A fitted model's guesses for materials that may not exist (not simulated directly)

| compound | space group | functional | remark | result |
|---|---|---|---|---|
| Mg2Fe3Bi5O20 | Cmcm | ML-HSE06 | - | predicted band gap 0.05 eV |
| Ni(001)/NaTaO3(010) (orthorhombic perovskite type) interface | - | ML-r2SCAN+rVV10 | this method failed a lab check | reversible work per unit area to separate the interface into two free surfaces 0.87 J/m^2 |